In place of calculations or measurements, all entries below give a machine-learned model's estimate of what the named method would yield. Some random noise has been added.

If you need the binding energy (energy released when two neutral defects form a neutral pair) for the Au interstitial paired with interstitial Pt at nearest-neighbour distance in SrTiO3, ML-predicted HSE06 gives 1.7 eV.
System: the nearest-neighbour pair of the W-on-Al substitution and Pt at an interstitial site in Al2O3 (R-3c); functional: ML-predicted HSE06; binding energy (energy released when two neutral defects form a neutral pair): 2.6 eV.
For reference, the ML-predicted HSE06 neutral-pair binding energy (positive when the pair is more stable than its separate neutral parts) for the 1NN complex of substitutional H on the S site with As on the S sublattice in bulk 2H-WS2 is 0.8 eV.
For the nearest-neighbour pair of B at an interstitial site and Zn occupying one Si site in Si3N4 (P63/m), the binding energy (neutral pair relative to its separate neutral parts, positive if bound) at the ML-predicted HSE06 level of theory is 7.4 eV.
Applied to an extra Ti atom between lattice sites taken up by the V_O defect in orthorhombic Si2N2O, ML-predicted HSE06 gives the binding energy (drop in energy from two distant neutral defects to one neutral pair) as 2.5 eV.
This section concerns an extra Co atom between lattice sites and a single F interstitial side by side in diamond, whose pair dissociation energy (energy needed to split the neutral pair into isolated neutral defects) in ML-predicted HSE06 is 4.44 eV.
This section concerns the nearest-neighbour pair of Zr at an interstitial site and Si substituting for O in Cu2O (remark: all defects neutral), whose pair binding energy in ML-predicted HSE06 is 1.51 eV.
Applied to the first-neighbour pair formed by interstitial Cl and Y on the Sc sublattice in Sc2O3 (Ia-3), ML-predicted HSE06 gives the defect-pair binding energy (all species neutral, positive for attraction) as about 0.9 eV.
Applied to the Zn adatom paired with substitutional P on the S site at nearest-neighbour distance in monolayer WS2, ML-predicted HSE06 gives the neutral-pair binding energy (positive when the pair is more stable than its separate neutral parts) as 2.7 eV.
Method: ML-predicted HSE06; property: binding energy (cost of moving the two defects far apart, all species neutral); structure: the O_i defect in the first coordination shell of F at a site normally held by O in LaAlO3; value: 4.0 eV.
Turning to a complex of interstitial S and one Co atom in an interstitial position at nearest-neighbour separation in GaSb (F-43m) (remark: all defects neutral), the ML-predicted HSE06 pairwise binding energy amounts to about 1.6 eV.
We consider F at an interstitial site immediately neighbouring La at a site normally held by Cu in cuprite Cu2O, for which the ML-predicted HSE06 pair dissociation energy (energy needed to split the neutral pair into isolated neutral defects) is 2.9 eV.
